Approximate values: calculated results with some random noise added.

Approximate hybrid DFT (HSE06) | Lu$_\text{Hf}$–Y$_\text{Hf}$ in monoclinic hafnium oxide (P2$_{1}$/c, no. 14) | pair binding energy for neutral defects (positive = bound) | 1.2 eV
Here the pair binding energy for neutral defects (positive = bound) for C$_\text{B}$–V$_\text{N}$ in boron nitride (F-43m, no. 216) (remark: C_B–v_N can rearrange into a lower defect; v_N can rearrange into a lower defect) is given by approximate hybrid DFT (HSE06) as about 3.37 eV.
Property: pair binding energy for neutral defects (positive = bound); system: a vacancy of C next to a vacancy of Si in 4H-SiC (P63mc) (remark: v_Si can rearrange into a lower defect); approximate hybrid DFT (HSE06) value: 4.19 eV.
For Ga$_\text{Sn}$–V$_\text{O}$ in rutile tin dioxide (P4$_{2}$/mnm, no. 136), approximate hybrid DFT (HSE06) gives the pair binding energy for neutral defects (positive = bound) as 2.97 eV.
For a system consisting of V$_\text{Sr}$–V$_\text{Sr}$ in antiferrodistortive strontium titanate (remark: sensitive to the host's soft mode; the perfect host can distort, which the reference lacks; the host may rearrange around v_Sr–v_Sr(0); the host may rearrange around v_Sr(0)), the approximate hybrid DFT (HSE06) pair binding energy for neutral defects (positive = bound) is 0.36 eV.
When O$_\text{N}$–V$_\text{N}$ in sinoite (disilicon dinitride oxide) (remark: v_N(0) can rearrange into a lower defect; v_N can rearrange into a lower defect) is treated with approximate hybrid DFT (HSE06), the pair binding energy for neutral defects (positive = bound) is 2.9 eV.
We consider Li$_\text{Ga}$–Mn$_\text{Ga}$ in gallium nitride, for which the approximate hybrid DFT (HSE06) pair binding energy for neutral defects (positive = bound) is 1.44 eV.
The approximate hybrid DFT (HSE06) pair binding energy for neutral defects (positive = bound) for C$_\text{O}$–W$_\text{Hf}$ in ordered Hf$_{0.5}$Zr$_{0.5}$O$_{2}$ (Pc, no. 7, compositionally ordered alloy) is about 3.2 eV.
The entry for Hf on Al's site next to N on O's site in theta-Al2O3 (C2/m) records the approximate hybrid DFT (HSE06) pair binding energy for neutral defects (positive = bound) as about 4.43 eV.
With exchange and correlation described by approximate hybrid DFT (HSE06), the pair binding energy for neutral defects (positive = bound) for Al$_\text{C}$–C$_\text{i}$ in cubic diamond (carbon) is 2.8 eV.
The approximate hybrid DFT (HSE06) prediction for the pair binding energy for neutral defects (positive = bound) of V$_\text{S}$–H$_\text{i}$ in 2H-molybdenum disulfide is 2.17 eV.
Property: pair binding energy for neutral defects (positive = bound); system: Au on Si's site next to a vacancy of Si in diamond cubic Si (Fd-3m); approximate hybrid DFT (HSE06) value: about 3.37 eV.
